At the ML-r²SCAN level, GaP3N6 (P1, triclinic) shows a r2SCAN-BTE orientationally averaged lattice thermal conductivity at 300 K in the isotopically pure limit of 30.4 W/(m·K).

According to ML-r2SCAN+rVV10, Sr6Te5Po (Pna2_1, orthorhombic) (at 300 K) has an isotopically pure lattice thermal conductivity of 4.1 W/(m·K).